According to ML-r2SCAN+rVV10, P63/mmc Nb4AlC3(0001) on P-3m1 Ta2C(0001) (remark: this method failed a lab check) has a work of separation of 5.7 J/m².
According to ML-r2SCAN+rVV10, tetragonal CaMoO4(001) deposited on orthorhombic CsS(010), lattice match 2 (remark: this method failed a lab check) has a work of separation of 0.4 J/m².
According to ML-r2SCAN+rVV10, orthorhombic Pd3S(001) deposited on rhombohedral CuAlO2(01-12) (remark: this method failed a lab check) has a work of separation of 1.1 J/m².
At the ML-r2SCAN+rVV10 level, cubic PbSe(100) deposited on trigonal SrMg2Sb2(0001) (remark: this method failed a lab check) shows a work of separation of 0.7 J/m².